Surrogate-model predictions

{"formula": "baddeleyite (zirconium oxide)", "case": "defect pair of substitutional tin on the zirconium site and substitutional niobium on the zirconium site (Sn_Zr–Nb_Zr)", "xc": "estimated HSE", "E_bind (Nb_Zr⁻ + Sn_Zr²⁻ → (Nb_Zr-Sn_Zr)³⁻, energy cost of separating the pair) [eV]": -0.23}
{"formula": "diamond cubic elemental silicon", "sg": "Fd3̄m", "case": "defect pair of interstitial lithium and interstitial iron (Liᵢ–Feᵢ)", "xc": "estimated HSE", "E_bind (Feᵢ⁰ + Liᵢ⁺ → (Feᵢ-Liᵢ)⁺, energy cost of separating the pair) [eV]": 0.17}
{"formula": "beta-Si3N4", "sg": "P63/m", "case": "Fe on Si's site next to Si on N's site", "xc": "estimated HSE", "E_bind (Fe_Si⁺ + Si_N²⁺ → (Fe_Si-Si_N)³⁺, energy cost of separating the pair) [eV]": 4.08}
{"formula": "tetragonal strontium titanium oxide", "sg": "I4/mcm", "case": "defect pair of substitutional tantalum on the strontium site and substitutional aluminum on the strontium site (Ta_Sr–Al_Sr)", "xc": "ML-HSE", "E_bind (Al_Sr⁺ + Ta_Sr³⁺ → (Al_Sr-Ta_Sr)⁴⁺, energy cost of separating the pair) [eV]": 0.15}
{"formula": "ZrSiO₄ (zirconium orthosilicate)", "sg": "I4₁/amd", "case": "defect pair of interstitial chromium and substitutional iron on the silicon site (Crᵢ–Fe_Si)", "xc": "ML-predicted HSE", "E_bind (Fe_Si⁰ + Crᵢ³⁺ → (Fe_Si-Crᵢ)³⁺, energy cost of separating the pair) [eV]": 0.47}
{"formula": "baddeleyite-type hafnium dioxide", "case": "defect pair of interstitial manganese and substitutional scandium on the hafnium site (Mnᵢ–Sc_Hf)", "xc": "ML-predicted HSE", "E_bind (EF at the CBM, energy cost of separating the pair) [eV]": -0.04}
{"formula": "quartz (silicon dioxide)", "sg": "P3₂21", "case": "defect pair of substitutional selenium on the oxygen site and substitutional beryllium on the silicon site (Se_O–Be_Si)", "xc": "ML-predicted HSE", "E_bind (EF at the CBM, energy cost of separating the pair) [eV]": 0.69}
{"formula": "α-quartz germanium oxide", "case": "defect pair of substitutional nickel on the germanium site and substitutional chlorine on the oxygen site (Ni_Ge–Cl_O)", "xc": "surrogate HSE", "E_bind (Cl_O⁺ + Ni_Ge⁻ → (Cl_O-Ni_Ge)⁰, energy cost of separating the pair) [eV]": 1.9}
{"formula": "3C-gallium(III) phosphide", "case": "defect pair of substitutional scandium on the gallium site and substitutional cadmium on the gallium site (Sc_Ga–Cd_Ga)", "xc": "surrogate HSE", "E_bind (EF at midgap, energy cost of separating the pair) [eV]": 0.03}
{"formula": "bixbyite indium sesquioxide", "sg": "Ia3̄", "case": "defect pair of substitutional silicon on the indium site and substitutional lithium on the indium site (Si_In–Li_In)", "xc": "estimated HSE", "E_bind (Li_In⁺ + Si_In⁺ → (Li_In-Si_In)²⁺, energy cost of separating the pair) [eV]": 0.84}
{"formula": "zinc-blende Si₀.₅Ge₀.₅", "sg": "F4̄3m", "case": "defect pair of substitutional tin on the silicon site and substitutional boron on the germanium site (Sn_Si–B_Ge), atomically ordered alloy", "xc": "surrogate HSE", "E_bind (B_Ge⁻ + Sn_Si⁰ → (B_Ge-Sn_Si)⁻, energy cost of separating the pair) [eV]": 0.2}
{"formula": "A-lanthanum(III) oxide", "case": "defect pair of substitutional strontium on the lanthanum site and substitutional carbon on the oxygen site (Sr_La–C_O)", "xc": "ML-estimated HSE", "E_bind (C_O⁰ + Sr_La⁻ → (C_O-Sr_La)⁻, energy cost of separating the pair) [eV]": 0.14}
{"formula": "diamond-cubic germanium", "sg": "Fd3̄m", "case": "defect pair of interstitial nickel and an arsenic substitutional (Niᵢ–As_Ge)", "xc": "surrogate HSE", "E_bind (As_Ge⁺ + Niᵢ⁰ → (As_Ge-Niᵢ)⁺, energy cost of separating the pair) [eV]": -0.01}
{"formula": "hexagonal boron nitride", "case": "defect pair of interstitial oxygen and substitutional beryllium on the boron site (Oᵢ–Be_B)", "xc": "ML-estimated HSE", "E_bind (Be_B⁻ + Oᵢ⁰ → (Be_B-Oᵢ)⁻, energy cost of separating the pair) [eV]": 0.69}
{"formula": "HfSiO₄ (hafnium orthosilicate)", "sg": "I4₁/amd", "case": "defect pair of interstitial nickel and substitutional titanium on the silicon site (Niᵢ–Ti_Si)", "xc": "surrogate HSE", "E_bind (Ti_Si⁻ + Niᵢ²⁻ → (Ti_Si-Niᵢ)³⁻, energy cost of separating the pair) [eV]": 0.21}
{"formula": "anatase titania", "sg": "I4₁/amd", "case": "defect pair of interstitial chlorine and interstitial carbon (Clᵢ–Cᵢ)", "xc": "estimated HSE", "E_bind (neutral pair from neutral constituents, energy cost of separating the pair) [eV]": 0.85}
{"formula": "alpha-stannous oxide", "sg": "P4/nmm", "case": "defect pair of substitutional fluorine on the oxygen site and substitutional chlorine on the oxygen site (F_O–Cl_O)", "xc": "estimated HSE", "E_bind (EF at the VBM, energy cost of separating the pair) [eV]": -0.12}
{"formula": "cubic yttrium(III) oxide", "sg": "Ia3̄", "case": "defect pair of substitutional phosphorus on the oxygen site and substitutional germanium on the yttrium site (P_O–Ge_Y)", "xc": "estimated HSE", "E_bind (Ge_Y²⁻ + P_O⁻ → (Ge_Y-P_O)³⁻, energy cost of separating the pair) [eV]": 0.7}
{"formula": "3C-carborundum", "case": "defect pair of substitutional indium on the carbon site and substitutional boron on the silicon site (In_C–B_Si)", "xc": "ML-predicted HSE", "E_bind (B_Si⁰ + In_C⁺ → (B_Si-In_C)⁺, energy cost of separating the pair) [eV]": 2.99}
{"formula": "2H-molybdenum(IV) sulfide", "sg": "P6₃/mmc", "case": "defect pair of substitutional oxygen on the sulfur site and substitutional aluminum on the molybdenum site (O_S–Al_Mo)", "xc": "estimated HSE", "E_bind (Al_Mo³⁻ + O_S⁰ → (Al_Mo-O_S)³⁻, energy cost of separating the pair) [eV]": 0.26}
{"formula": "ceria (cerium(IV) oxide)", "case": "defect pair of interstitial potassium and substitutional aluminum on the cerium site (Kᵢ–Al_Ce)", "xc": "ML-estimated HSE", "E_bind (neutral pair from neutral constituents, energy cost of separating the pair) [eV]": 3.44}
{"formula": "alpha-aluminium oxide", "case": "defect pair of interstitial carbon and substitutional copper on the aluminum site (Cᵢ–Cu_Al)", "xc": "ML-HSE", "E_bind (neutral pair from neutral constituents, energy cost of separating the pair) [eV]": 4.53}
{"formula": "ordered Hf₀.₅Zr₀.₅O₂", "sg": "Pc", "case": "defect pair of substitutional titanium on the hafnium site and substitutional rhenium on the zirconium site (Ti_Hf–Re_Zr), atomically ordered alloy", "xc": "surrogate HSE", "E_bind (Re_Zr³⁺ + Ti_Hf⁰ → (Re_Zr-Ti_Hf)³⁺, energy cost of separating the pair) [eV]": 0.29}
{"formula": "zinc-blende ZnSe", "sg": "F4̄3m", "case": "defect pair of a vacancy on the selenium sublattice and substitutional indium on the zinc site (V_Se–In_Zn)", "xc": "ML-HSE", "E_bind (neutral pair from neutral constituents, energy cost of separating the pair) [eV]": 0.8}
{"formula": "hexagonal gallium(III) nitride", "case": "defect pair of interstitial gallium and substitutional chlorine on the nitrogen site (Gaᵢ–Cl_N)", "xc": "estimated HSE", "E_bind (neutral pair from neutral constituents, energy cost of separating the pair) [eV]": 0.68}
{"formula": "C (carbon)", "sg": "Fd3̄m", "case": "defect pair of interstitial nickel and a germanium substitutional (Niᵢ–Ge_C)", "xc": "ML-estimated HSE", "E_bind (Ge_C⁰ + Niᵢ⁻ → (Ge_C-Niᵢ)⁻, energy cost of separating the pair) [eV]": 0.63}
{"formula": "2H-tungsten(IV) selenide", "case": "defect pair of interstitial hydrogen and substitutional germanium on the tungsten site (Hᵢ–Ge_W)", "xc": "estimated HSE", "E_bind (EF at the CBM, energy cost of separating the pair) [eV]": 0.95}
{"formula": "wurtzite aluminium nitride", "case": "defect pair of substitutional manganese on the aluminum site and substitutional carbon on the aluminum site (Mn_Al–C_Al)", "xc": "ML-estimated HSE", "E_bind (C_Al⁺ + Mn_Al⁰ → (C_Al-Mn_Al)⁺, energy cost of separating the pair) [eV]": 0.49}
{"formula": "Si2N2O", "sg": "Cmc21", "case": "Be on Si's site next to Nb on Si's site", "xc": "ML-estimated HSE", "E_bind (neutral pair from neutral constituents, energy cost of separating the pair) [eV]": 3.55}
{"formula": "beta-Ga2O3", "sg": "C2/m", "case": "In on Ga's site next to interstitial Cr", "xc": "surrogate HSE", "E_bind (neutral pair from neutral constituents, energy cost of separating the pair) [eV]": 0.11}
{"formula": "rhombohedral perovskite lanthanum aluminum oxide", "case": "defect pair of a vacancy on the aluminum sublattice and substitutional scandium on the aluminum site (V_Al–Sc_Al)", "xc": "ML-HSE", "E_bind (Sc_Al⁰ + V_Al³⁻ → (Sc_Al-V_Al)³⁻, energy cost of separating the pair) [eV]": 0.08}
{"formula": "InGaZnO₄ (indium gallium zinc oxide)", "sg": "P2/m", "case": "defect pair of substitutional zirconium on the indium site and substitutional tungsten on the indium site (Zr_In–W_In), atomically ordered alloy", "xc": "estimated HSE", "E_bind (EF at midgap, energy cost of separating the pair) [eV]": -0.57}